Estimates, from a fitted model

Columns: ML-estimated band gap [electron-volts]; ML-estimated formation enthalpy per atom [eV/atom]; ML-estimated average volume per atom [Å³]; ML-estimated Debye temperature [K]
AgBr0.9Cl0.1 = 2.6 -0.51 24.1 146
Rb3NdP2O8 = 7.0 -2.90 16.04 333
PrFe0.95In0.05O3 = 2.1 -2.81 11.99 467
Ag2Sn(AsS3)2 = 1.8 -0.27 22.1 203
EuScAg0.2Cu0.8S3 = 1.7 -1.84 20.0 297
Ca2As2S7 (Imma) = 2.4 -0.91 23.3 274
Ta2Mn3S6.4O1.6 = 1.5 -1.33 18.33 266
Ga0.95Fe0.05AgHg2O4 = 1.9 -0.93 14.85 188